Values estimated by a neural network for materials that may not exist (not first-principles results)

Q: What does ML-r²SCAN+rVV10 give for C17H15N3S2 [C222]?
A: The hole mass is 8.4 m_e.

Task: estimate the ML-r²SCAN+rVV10 result for WMo3Te2Se6 [P3m1].
Answer: hole mass 1.07 m_e

Q: What does ML-r²SCAN give for Ba7N6Si [Pbcn]?
A: The hole mass is 3.4 m_e.

Task: estimate the ML-r²SCAN+rVV10 result for SrNaCrTe3 [P1].
Answer: hole mass 0.71 m_e